Neither calculated nor measured, every value below is a machine-learned model's estimate of what the named method would find. Some random noise has been added.

Q: What is the ML-predicted HSE binding energy (positive if they attract) (between neutral defects) for Si on N's site next to interstitial Ni in wurtzite GaN (P63mc)? A: about 3.5 eV.
The predicted pair binding energy (neutral pair from neutral constituents, energy released on pairing) for Hf incorporated on the Sn sublattice neighboring an interstitial Sc atom (Hf_Sn–Sc_i) in rutile SnO2, using ML-predicted HSE, is 0.9 eV.
For reference, the ML-predicted HSE pair binding energy (neutral pair from neutral constituents, > 0 is attractive) for the Cl_N-Na_i associate in h-boron nitride (P6_3/mmc) is 1.5 eV.
[ML-predicted HSE] The pair binding strength (energy by which the neutral pair lies below its separate neutral constituents) for Bi occupying one W site in the first coordination shell of the Br-on-S substitution in WS₂ monolayer is 2.40 eV.
Checked the ML-predicted HSE binding energy for neutral defects (positive if bound) for a Se(O)-Naᵢ pair in InGaZnO₄ (indium gallium zinc oxide) (P2/m, monoclinic, atomically ordered alloy) and got -0.3 eV.
Checked the ML-predicted HSE E_bind for neutral pair from neutral constituents (isolated defects minus complex) for interstitial F next to interstitial Pt in anatase TiO2 (I41/amd) and got about 3.1 eV.
In ML-predicted HSE, the binding energy (positive if they attract) (between neutral defects) associated with the vacancy–scandium complex (Va_O–Sc_Ga) in monoclinic gallia is about -0.6 eV.
With exchange and correlation described by ML-predicted HSE, the binding energy of the complex (neutral pair from neutral constituents, energy cost of separating the pair) for Cr on the Si site complexed with Hf on the Si site (Cr(Si)–Hf(Si)) in 4H-silicon carbide is 0.5 eV.
With exchange and correlation described by ML-predicted HSE, the binding energy E_b for neutral defects (> 0 is attractive) for a vacancy of Be next to interstitial Fe in wurtzite BeO (P63mc) is 10.62 eV.
For the Sc<sub>Mo</sub>–Br<sub>S</sub> complex in molybdenite (moly disulfide) (P6<sub>3</sub>/mmc), the ML-predicted HSE E<sub>bind</sub> (> 0 is attractive) for neutral defects is about 1.8 eV.
For Bi on N's site next to interstitial H in wurtzite AlN (P63mc), the pairing energy for neutral defects (positive = bound) at the ML-predicted HSE level of theory is about 0.3 eV.
We consider the Nb(Sr)-C(i) complex in tetragonal SrTiO3 (I4/mcm), for which the ML-predicted HSE E_bind (neutral defects, > 0 is attractive) is 4.7 eV.
If ML-predicted HSE is used for Cr on Si's site next to interstitial C in beta-Si3N4 (P63/m), the resulting binding energy (positive if they attract) (between neutral defects) is about 2.9 eV.
Q: What is the ML-predicted HSE binding energy (isolated defects minus complex) for neutral defects for W$_{La}$–Co$_{i}$ in rhombohedral lanthanum aluminate? A: 2.9 eV.
This section concerns Li on Be's site next to interstitial Cu in wurtzite BeO (P63mc), whose association energy (positive if bound) for neutral pair from neutral constituents in ML-predicted HSE is 8.0 eV.
The ML-predicted HSE functional places the E_b for neutral pair from neutral constituents (> 0 is attractive) for Cr at an interstitial site adjacent to a C substitutional on S in cubic ZnS at about 4.9 eV.
